Approximate values from a learned model for possibly hypothetical materials (not first-principles results).

PtHf3 (Pm-3m) | ML-r2SCAN | room-temperature resistivity 47 μΩ·cm
tetragonal MgAg2In3 (No. 115) | ML-r2SCAN | room-temperature resistivity 8.3 μΩ·cm